Compound & Space group & Case & Functional & Remark & Result \\
\hline
interface between Pd(111) and β-gallia-structured Al₂O₃(100) & - & - & ML-r²SCAN+rVV10 with HSE06 band edges & - & electron barrier 3.3 eV \\
YCu₅ on top of c-BN(110) & - & - & ML-r²SCAN with HSE06 band edges & this method failed a lab check & electron barrier 2.6 eV \\
In3AlSb4 & P-43m & (111) surface & ML-r²SCAN+rVV10 & - & ionization potential 4.7 eV \\
MgSiH8C16N4 & R-3 & - & ML-r2SCAN & - & formation energy -0.1 eV per atom \\
triclinic In₂SnSe₅ & P1 & - & ML-r2SCAN & - & electronic permittivity by r2SCAN 6.6 \\
RhMg5Al6 & Immm & - & ML-r2SCAN & - & plasma frequency 5.7 eV \\
rhombohedral SrTbBiPb₂Se₆ & R3m & - & ML-r²SCAN+rVV10 & - & shear modulus 24 GPa \\
β-AlGaO₃/β-(Al₀.₇₅In₀.₂₅)₂O₃ (substrate: β-Ga₂O₃(010)) & - & - & an ML model of a dielectric-dependent hybrid + SOC & this method failed a lab check & electron barrier from the first layer into the second -0.3 eV \\
C15H23GeSi & P-1 & - & ML-r²SCAN+rVV10 & - & formation energy -0.1 eV per atom \\
tetragonal ordered Cs₀.₈Rb₀.₂F & I4/m & - & ML-r2SCAN & - & hole mass 2.7 m_e \\
amorphous Si₀.₆₂La₀.₃₈O₁.₈₁ & - & - & ML-r2SCAN & a learned potential made the glass & formation energy -3.2 eV/atom \\
amorphous B-Si (41 at.% Si, balance B, mass density 2.404 g cm⁻³) & - & - & ML-r²SCAN+rVV10 & a learned potential made the glass & Young's modulus 185 GPa \\
cubic Ta₃W₃Ge(100) & Fd-3m & - & ML-r2SCAN & - & work function 4.2 eV \\
monoclinic LaY₇O₁₂ & C2/c & Y-site Mg (Mg_Y) & ML-HSE06 & further charges may be stable & transition level above valence band (0/-1) 0.9 eV \\
monoclinic K₄AgPO₄ & P2₁/m & - & ML-r2SCAN & - & estimated band gap 0.4 eV \\
hexagonal CaZrSi & P-6m2 & neutral Ca-site vacancy (V_Ca), calcium-rich environment & ML-r2SCAN & - & formation energy 1.7 eV \\
monoclinic Na₂Ge₃P₃ & C2/m & P-site La (La_P), in the growth environment that most promotes this defect & ML-r²SCAN with HSE06 band edges & further charges may be stable & formation energy with Fermi level in mid gap 2.7 eV \\
tetragonal AuI & P4₂/ncm & at 300 kelvin & ML-r²SCAN+rVV10 & - & isotopically pure lattice thermal conductivity 0.6 W/(m K) \\
amorphous Sr37Ta33Se30 oxide & - & - & ML-r²SCAN with HSE06's shift & a learned potential made the glass; this method failed a lab check & estimated Tauc gap 4.7 eV \\
Ca2Ta3GaBr4O8 & Imma & - & ML-r2SCAN & - & hole mass 1.4 m_e \\
Sb-doped Cu at 400 K & - & - & ML-r2SCAN & - & free energy of segregation to grain boundaries -0.8 eV \\
monoclinic RaCa₇W₈O₃₂ & C2 & - & ML-r2SCAN & - & hole mass 7 m_e \\
interface between crystalline NbPd and a-ZrO₂ & - & - & ML-r2SCAN & a learned potential made the glass & unrelaxed work of separation 3.1 J/m² \\
orthorhombic Ag₂₄InSn₇ & Imm2 & - & ML-r2SCAN & - & estimated band gap 0.0 eV \\